BaAgSb (101̄2) [P6₃/mmc]/Tm₂O₂S (0001) [P3̄m1] interface, fit 2 by ML-r2SCAN+rVV10 with HSE06 band edges (remark: 4f levels left out) -> CBO (BaAgSb − Tm₂O₂S) -0.99 eV
YF₃ (111) [Pnma]/HfO₂ (100) [P4₂/nmc] interface by ML-r2SCAN+rVV10 with HSE06 band edges -> CBO (YF₃ − HfO₂) 0.99 eV